tetragonal BaK2As2O7 (I4/mmm), at a temperature of 300 K / ML-DFT-r2SCAN / frequency below which phonons contribute 90% of κL 268 cm⁻¹
Ga2Ru9W (Cm) / ML-DFT-r2SCAN / vl 6.16 km/s
Na2AsPSe4 (P1) / ML-r²SCAN+rVV10 and r²SCAN / polaronic electron mass 0.89 m0
orthorhombic Ba5SiSb2 (Pnma) / ML-r²SCAN+rVV10 / Poisson ratio 0.254